Surrogate-model predictions for materials that may not exist (not first-principles results).

Crystal  Symmetry  Case  Functional  Remark  Result
Cu$_{4}$ScY$_{2}$Ge$_{2}$Si$_{2}$  Immm  -  ML-DFT-r2SCAN  -  bulk elastic modulus 115 GPa
Li4MgIn2SiO4Se4  P-42m  -  ML-r²SCAN+rVV10  -  formation energy from the elements -1.78 eV atom⁻¹
La5PTe4  C2/m  -  ML-r²SCAN+rVV10  -  formation energy from the elements -1.86 eV atom⁻¹
Am$_{2}$Cs$_{5}$S$_{4}$ICl$_{8}$  Immm  -  ML-DFT-HSE06  -  electronic dielectric constant 3.29
In$_{3}$VAl$_{5}$Ti$_{2}$Sr$_{3}$  Pnma  -  ML-DFT-r2SCAN  -  ω$_{p}$ 1.62 eV
HgCd$_{2}$N$_{2}$  P3m1  -  ML-DFT-r2SCAN  without LO-TO splitting  highest-frequency Γ mode without LO–TO splitting 794 cm-1
Bi$_{3}$Pr$_{3}$C$_{2}$F$_{10}$  P$\bar{1}$  -  ML-r²SCAN+rVV10  -  effective mass (holes) 1.48 m_e
WSi$_{3}$ on an a-ZrO$_{2}$ substrate  -  -  ML-DFT-r2SCAN  a learned potential made the glass; this method failed a lab check  metal gate effective work function 3.96 eV
glassy Ge–Sb–Te–S (10 at.% Ge, 15 at.% Sb, 60 at.% Te and 15 at.% S)  -  -  ML-r²SCAN+rVV10  a learned potential made the glass  formation energy per atom -0.01 eV atom⁻¹
Ir$_{2}$NiLa  C2/m  -  ML-DFT-r2SCAN  -  bulk elastic modulus 178 GPa
amorphous Ta49Ba29Si22 oxide  -  -  ML-DFT-r2SCAN  a learned potential made the glass  estimated bandgap energy with band tails included 3.93 eV
glassy AlNbO$_{x}$ (Al:Nb = 78:22)  -  -  ML-r²SCAN+rVV10  a learned potential made the glass  formation energy per atom -3.13 eV atom⁻¹
Y2MnAl4Ge2  I4/mmm  -  ML-DFT-r2SCAN  -  rigidity modulus 62 GPa
SN$_{2}$  Pa$\bar{3}$  S vacancy (VS)  ML-DFT-HSE06  further charges may be stable  (+/0) donor level above the valence band 1.07 eV
zirconium carbide on top of gallium phosphide (110)  -  -  ML-DFT-r2SCAN  -  specific interfacial energy 0.39 J/m2
GaAs/ZnS0.375Se0.625 on GaAs(001)  -  -  ML-HSE06 + SOC  this method failed a lab check  barrier height for electrons going from GaAs to ZnS$_{0.375}$Se$_{0.625}$ 0.14 eV
amorphous Si61Mg23Sc16 oxide  -  -  ML-DFT-r2SCAN  a learned potential made the glass  estimated bandgap energy with band tails included 4.34 eV
Al$_{3}$Y$_{2}$Si  P1  -  ML-DFT-r2SCAN  -  bulk elastic modulus 82 GPa
Ba$_{3}$S$_{4}$I$_{2}$(10$\bar{1}$) surface  C2/c  -  ML-r²SCAN+rVV10  -  ionisation energy 5.10 eV
glassy Ti$_{0.65}$Te$_{0.24}$Al$_{0.11}$O$_{x}$  -  -  ML-r²SCAN+rVV10  a learned potential made the glass  Young's modulus E 91 GPa
Ti9Zn2CuNi6  Pnma  (110) surface  ML-RPBE  -  E$_{ads}$ of OH (RPBE) -1.93 eV
AlMg$_{3}$  Pm$\bar{3}$n  -  ML-DFT-r2SCAN  -  ω$_{p}$ 6.24 eV
Np$_{2}$AcCs$_{2}$I$_{15}$(041) surface  Cmcm  -  ML-r²SCAN+rVV10  -  workfunction 5.95 eV
Fm-3m LiBr(100) on Pnma Sr3GeO(010)  -  -  ML-r²SCAN+rVV10 with HSE06 band edges  -  barrier height for holes going from LiBr to Sr$_{3}$GeO -4.88 eV